Formula, Functional, Remark, Interface separation energy [J m-2]
P63/mmc InSe(0001) on P63/m Si3N4(11-20), ML-r2SCAN+rVV10, this method failed a lab check, 0.5